Learned estimates of DFT results for materials that may not exist (not simulated directly)

Within ML-r2SCAN+rVV10, a film of tetragonal HfSiS(001) on cubic LaRu2(100) is found to have a work function difference (film minus the substrate) of 1.3 eV.